Estimates, from a fitted model

# ML-estimated heat of formation [eV/atom]; ML-estimated shear modulus [GPa]; ML-estimated volume per atom [Å³]
Na2SbTe2 (I4/mmm) is -0.67 10 32
tetragonal Sc4NSe3 (I4/mmm) is -1.90 60 17.7
LaP5O14 is -2.67 28 13.5
CsAuF4 is -1.88 7.5 20
Rb6As4O9 is -1.77 12 21
Na2Hf6O13 (C2/m) is -3.57 75 12.5
Al4Ir is -0.56 76 15.9
Al4SiO4 is -2.48 62 13.7
Rh4Ba5 is -0.22 12 32
HfCo3 is -0.31 62 12.9
ErNbO4 is -3.46 67 12.2
Sr5Bi3 is -0.98 20 38
TaC0.9562N0.0398 is -0.74 220 10.9
cubic Rb2SCl6 (Fm-3m) is -1.18 8 27
Ti2Ge is -0.65 80 16.2
Tb2PrAs3 is -1.65 52 25
Ni5O is -0.31 71 10.5
V0.9409Ni0.0291Sb2 is -0.16 42 20
Cd2O6 is -0.53 28 12.8
DyMg2O4 is -3.30 80 11.5
K2SnCl5 is -1.69 7.3 29
Ge0.6Sn0.4 is 0.02 35 27
NiBi2 (Fd-3m) is -0.03 21 23
Sr3Sn11 is -0.42 16 28